Surrogate-model predictions

* hexagonal Mo2GaC(10-12)/cubic ZrC(100) stack: ML-predicted r2SCAN+rVV10 interface separation energy 2.09 J m-2
* trigonal TiSe2(0001)/tetragonal Ta2Ni(110) stack: ML-predicted r2SCAN+rVV10 interface separation energy 2.5 J m-2
* NiAl(110) on Li-ended LiAlO2(101) (γ-LiAlO2 structure): ML-predicted r2SCAN+rVV10 (remark: this method failed a lab check: a work of adhesion's change between two substrates) work of interfacial separation per unit area 0.88 J m-2
* orthorhombic IrGe(001)/orthorhombic Rb2S5(001) stack: ML-predicted r2SCAN+rVV10 (remark: this method failed a lab check: work of separation) interface separation energy 0.93 J m-2
* Li(110) in contact with Ca-terminated orthorhombic perovskite-type CaSnO3(010): ML-predicted r2SCAN+rVV10 (remark: this method failed a lab check: a work of adhesion's change between two substrates) work of interfacial separation per unit area 1.13 J m-2
* cubic LiTl(110)/cubic ZrOS(110) stack: ML-predicted r2SCAN+rVV10 (remark: this method failed a lab check: work of separation) interface separation energy 1.12 J m-2
* rhombohedral NiS(02-21)/tetragonal HgCdTe2(100) [zincblende (110)] stack: ML-predicted r2SCAN+rVV10 (remark: this method failed a lab check: work of separation) interface separation energy 0.51 J m-2
* cubic V3Si(110)/cubic Al(100) stack: ML-predicted r2SCAN+rVV10 interface separation energy 4.1 J m-2
* cubic V3Ge(100)/tetragonal CoF2(100) stack: ML-predicted r2SCAN+rVV10 (remark: this method failed a lab check: work of separation) interface separation energy 1.92 J m-2
* Fm-3m ScSb(100) on Pnma Sb2Se3(100): ML-predicted r2SCAN+rVV10 (remark: this method failed a lab check: work of separation) interface separation energy 0.31 J m-2
* Ir(001) in contact with W-terminated CuAl2-type W2B(001): ML-predicted r2SCAN+rVV10 (remark: this method has passed no lab check, and failed one on pairs that react) work of interfacial separation per unit area 7.08 J m-2
* cubic Ta(100)/rhombohedral Ni3C(10-14) stack: ML-predicted r2SCAN+rVV10 interface separation energy 5.35 J m-2